All results below come from a machine-learned surrogate that estimates what the named method would give; none is a calculation or measurement. Some random noise has been added.

Question: For a complex of interstitial Pd and interstitial Co in zinc-blende SiGe (F-43m, long-range-ordered alloy), what is the binding energy (positive if they attract) (between neutral defects) in ML-predicted HSE06 hybrid DFT? Answer: 0.75 eV.
We report the ML-predicted HSE06 hybrid DFT attachment energy (one extra neutral interstitial joining a neutral cluster, positive if bound) for diamond-cubic Ge (Fd-3m) containing interstitial silver attached to the dopant-decorated vacancy P3V as about 3.67 eV.
ML-predicted HSE06 hybrid DFT predicts the pair binding energy (positive if bound) for neutral defects for Zn at an interstitial site complexed with vanadium at an interstitial site in diamond cubic Si (Fd-3m) to be about 1.6 eV.
Note on the complex formed when an interstitial fluorine atom joins the dopant-decorated vacancy Ga3V in Si-I: sequential binding energy (energy with which the preformed neutral cluster holds one further neutral interstitial) with ML-predicted HSE06 hybrid DFT is 3.2 eV.
In ML-predicted HSE06 hybrid DFT, the E_bind (positive means attraction) for neutral pair from neutral constituents associated with Au on Ge's site next to interstitial Mn in diamond-cubic Ge (Fd-3m) is about 1.9 eV.
Going by ML-predicted HSE06 hybrid DFT, the complex binding energy (> 0 is attractive) for neutral defects for a defect pair of substitutional Cu and substitutional Ca in Si should be about 2.0 eV.
This section concerns a pair made of a niobium atom occupying a germanium lattice site and manganese at an interstitial site (Nb_Ge–Mn_i) in zincblende Si0.5Ge0.5 (#216, ordered mixed crystal), whose complex binding energy (positive = bound) for neutral pair from neutral constituents in ML-predicted HSE06 hybrid DFT is about 1.3 eV.
For the CSbV cluster in Si-I (remark: all defects neutral), the cumulative binding energy expected from ML-predicted HSE06 hybrid DFT is 2.39 eV.
For Co in an interstitial position next to B in an interstitial position (Co(i)–B(i)) in α-germanium, the ML-predicted HSE06 hybrid DFT binding energy (positive if they attract) (between neutral defects) is 1.9 eV.
For a system consisting of the $\mathrm{Cu_{Si}}$-$\mathrm{Hf_{i}}$ associate in Si (silicon), the ML-predicted HSE06 hybrid DFT E$_{b}$ (neutral defects, positive if bound) is 2.3 eV.
When Be on Si's site next to Li on Si's site in diamond cubic Si (Fd-3m) is treated with ML-predicted HSE06 hybrid DFT, the pairing energy (neutral pair from neutral constituents, positive = bound) is about 1.6 eV.
